Estimates for ideal, clean interfaces

Compound; Method; Remark; Work of separation per unit area [J/m²]
Rh(111) deposited on KLaS2(10-14); ML-predicted r²SCAN+rVV10; this method failed a lab check: work of separation; 1.51